Within ML-DFT (r2SCAN), Ti12VN11 in C2221 is found to have a plasma energy in r2SCAN of 2.72 eV. Within ML-DFT (r2SCAN), Hf9Nb5N14 in No. 221 is found to have a plasma frequency of 6.33 eV. ZrZn5In7 in No. 44 was studied in ML-DFT (r2SCAN), where its plasma frequency equals 4.83 eV. PtAgIn4 in P4/mmm was studied in ML-DFT (r2SCAN), where its plasma frequency equals 7.26 eV. Within ML-DFT (r2SCAN), V3Ru4Ge in R-3m is found to have a plasma frequency of 2.71 eV. Within ML-DFT (r2SCAN), Ni5Mo4Rh5 in No. 38 is found to have a plasma frequency of 3.10 eV. LaCoZr2N4 in Cmcm was studied in ML-DFT (r2SCAN), where its plasma frequency equals 1.75 eV. Ba2Pd4AsGe3 in No. 115 was studied in ML-DFT (r2SCAN), where its plasma frequency equals 4.09 eV. Y5Ge3S in No. 193 was studied in ML-DFT (r2SCAN), where its plasma frequency equals 1.63 eV. Within ML-DFT (r2SCAN), La9Zr3Al2Si4 in I4mm is found to have a plasma frequency of 1.82 eV. CaZr3N3H in No. 221 was studied in ML-DFT (r2SCAN), where its plasma frequency equals 5.46 eV. Within ML-DFT (r2SCAN), HfCuBi2 in No. 123 is found to have a plasma frequency of 5.63 eV. Within ML-DFT (r2SCAN), AlSi3Ge3Ru5 in No. 83 is found to have a plasma frequency of 3.24 eV. Within ML-DFT (r2SCAN), La2Y4Mg4Co3Ni4 in No. 149 is found to have a plasma frequency of 1.90 eV. Within ML-DFT (r2SCAN), Pd6SbTe2 in No. 107 is found to have a plasma frequency of 3.98 eV. ScTiPd4B2 in No. 123 was studied in ML-DFT (r2SCAN), where its plasma frequency equals 4.06 eV.